{"formula": "amorphous Ni67Pd33", "xc": "ML-r2SCAN meta-GGA", "remark": "a learned potential made the glass", "density [g/cm³]": 10.17}
{"formula": "amorphous Te₀.₄₄S₀.₃Y₀.₂₆", "xc": "ML-r2SCAN+rVV10", "remark": "a learned potential made the glass", "density [g/cm³]": 5.04}
{"formula": "amorphous B66Nb19Zr15 oxide", "xc": "ML-r2SCAN+rVV10", "remark": "a learned potential made the glass", "density [g/cm³]": 3.16}
{"formula": "amorphous B₀.₅₅La₀.₄₅Ox", "xc": "ML-r2SCAN+rVV10", "remark": "a learned potential made the glass", "density [g/cm³]": 4.66}
{"formula": "amorphous Y39Sc35Zr15La11 oxide", "xc": "ML-r2SCAN+rVV10", "remark": "a learned potential made the glass", "density [g/cm³]": 4.97}
{"formula": "amorphous Se₀.₈P₀.₁₁Ge₀.₀₉", "xc": "ML-r2SCAN+rVV10", "remark": "a learned potential made the glass", "density [g/cm³]": 4.04}
{"formula": "amorphous silicon aluminum oxynitride (Si₀.₅Al₀.₅O₀.₉₁₂N₀.₅₅₉)", "xc": "ML-r2SCAN+rVV10", "remark": "a learned potential made the glass", "density [g/cm³]": 2.93}
{"formula": "amorphous Y₀.₄₆Al₀.₃₂Ta₀.₂₂O₁.₇₂", "xc": "ML-r2SCAN+rVV10", "remark": "a learned potential made the glass", "density [g/cm³]": 5.59}
{"formula": "Ni₀.₈₄Al₀.₁P₀.₀₆ glass", "xc": "ML-r2SCAN meta-GGA", "remark": "a learned potential made the glass", "density [g/cm³]": 8.15}
{"formula": "amorphous InZnGaOx (In:Zn:Ga = 63:20:17)", "xc": "ML-r2SCAN+rVV10", "remark": "a learned potential made the glass", "density [g/cm³]": 6.43}
{"formula": "amorphous Lu₀.₄₇Hf₀.₄₇Ti₀.₀₆O₁.₇₇", "xc": "ML-r2SCAN+rVV10", "remark": "a learned potential made the glass", "density [g/cm³]": 9.09}
{"formula": "amorphous W₀.₄₂P₀.₂₇C₀.₂₅B₀.₀₆", "xc": "ML-r2SCAN meta-GGA", "remark": "a learned potential made the glass", "density [g/cm³]": 11.27}